Approximate values: calculated results with some random noise added.

The approximate hybrid DFT (HSE06) data give the maximum saddle-point energy of jumps in which the solute moves for V_{Zn}-mediated In_{Zn} diffusion in zinc oxide (ZnO) (q=-1) as 0.89 eV.
For V_{Zn}-mediated Mg_{Zn} diffusion in zinc-blende ZnS (F-43m, no. 216, q=-2), approximate DFT (r2SCAN) gives the maximum saddle-point energy of jumps in which the solute moves as 0.9 eV.
With approximate hybrid DFT (HSE06), the maximum saddle-point energy of jumps in which the solute moves for V_{Al}-mediated Ti_{Al} diffusion in aluminum arsenide (AlAs) (q=-2) is 0.59 eV.
Turning to V_{O}-mediated F_{O} diffusion in monoclinic hafnium oxide (P21/c, no. 14, q=+3) (remark: The guest and the vacancy have formal charges of one sign, so they may repel, and be kept together only by the definition), the approximate DFT (r2SCAN) maximum saddle-point energy of jumps in which the solute moves amounts to about 1.24 eV.
The maximum saddle-point energy of jumps in which the solute moves that approximate hybrid DFT (HSE06) assigns to Cl migration by the vacancy mechanism in LiTaO3 (R3c, rhombohedral, on O's site, paired with a vacancy of O, charge +3) (remark: The guest and the vacancy have formal charges of one sign, so they may repel, and be kept together only by the definition) is 0.47 eV.
Approximate DFT (r2SCAN) puts the maximum saddle-point energy of jumps in which the solute moves for Pt migration by the vacancy mechanism in TiSi2 (Fddd, C54, on Ti's site, paired with a vacancy of Ti) at about 2.56 eV.
The maximum saddle-point energy of jumps in which the solute moves that approximate hybrid DFT (HSE06) assigns to V_{As}-mediated Te_{As} diffusion in zinc-blende boron arsenide (F-43m, no. 216, q=-2) (remark: In r2SCAN the search met a form with two or more host atoms on other elements' sites, 8.0 eV under the path's top; The r2SCAN search in 64 sites also met a path whose top is at only about 7.8 eV; The program warned of excitonic_instability at the lowest form or on the highest hop, so an electronic state may not be the lowest) is about 7.73 eV.
Based on approximate hybrid DFT (HSE06), the maximum saddle-point energy of jumps in which the solute moves for Be migration by the vacancy mechanism in MgO (Fm-3m, rock-salt, on Mg's site, paired with a vacancy of Mg, charge -2) is estimated at about 0.11 eV.
The approximate hybrid DFT (HSE06) prediction for the maximum saddle-point energy of jumps in which the solute moves of V_{Be}-mediated Zn_{Be} diffusion in wurtzite beryllium oxide (P63mc, no. 186, q=-2) is 0.57 eV.
Entry for In migration by the vacancy mechanism in GaP (F-43m, zinc-blende, on Ga's site, paired with a vacancy of Ga, charge -3) (remark: The r2SCAN search in 216 sites also met a path whose top is at only about 2.1 eV): approximate DFT (r2SCAN) maximum saddle-point energy of jumps in which the solute moves = about 1.29 eV.
With exchange and correlation described by approximate DFT (r2SCAN), the maximum saddle-point energy of jumps in which the solute moves for V_{Zr}-mediated Al_{Zr} diffusion in monoclinic zirconia (P21/c, no. 14, q=-5) (remark: The guest and the vacancy have formal charges of one sign, so they may repel, and be kept together only by the definition) is 1.08 eV.
Evaluating the maximum saddle-point energy of jumps in which the solute moves for N migration by the vacancy mechanism in BeO (P63mc, wurtzite, on O's site, paired with a vacancy of O, charge +1) with approximate DFT (r2SCAN) gives 2.20 eV.
Within approximate DFT (r2SCAN), the maximum saddle-point energy of jumps in which the solute moves for V_{Ti}-mediated Zn_{Ti} diffusion in hcp titanium (P63/mmc, no. 194) comes to about 1.51 eV.
The approximate DFT (r2SCAN) number for the maximum saddle-point energy of jumps in which the solute moves of V_{Ti}-mediated Pt_{Ti} diffusion in hcp titanium (P63/mmc, no. 194) is 1.24 eV.
Density functional theory with approximate DFT (r2SCAN) puts the maximum saddle-point energy of jumps in which the solute moves for Cl migration by the vacancy mechanism in Al2O3 (C2/m, θ-phase, on O's site, paired with a vacancy of O, charge +1) (remark: At the highest saddle the closed shell isn't the lowest electronic state) at about 3.05 eV.
For the maximum saddle-point energy of jumps in which the solute moves of V_{Sn}-mediated Ga_{Sn} diffusion in rutile tin dioxide (P42/mnm, no. 136, q=-5) (remark: r2SCAN's barrier changed by -0.32 eV from the smaller supercell to the larger, so it may not be converged in the cell's size; The guest and the vacancy have formal charges of one sign, so they may repel, and be kept together only by the definition), approximate DFT (r2SCAN) yields about 1.4 eV.
For the maximum saddle-point energy of jumps in which the solute moves of V_{Ni}-mediated Zn_{Ni} diffusion in fluorite-type nickel disilicide (Fm-3m, no. 225) (remark: In r2SCAN the search met a form with two or more host atoms on other elements' sites, 3.2 eV under the path's top), approximate DFT (r2SCAN) yields 3.1 eV.
For the maximum saddle-point energy of jumps in which the solute moves for V_{Si}-mediated Ga_{Si} diffusion in silicon (Si) (q=0, unpaired electrons: 1), the approximate DFT (r2SCAN) value is about 0.04 eV.
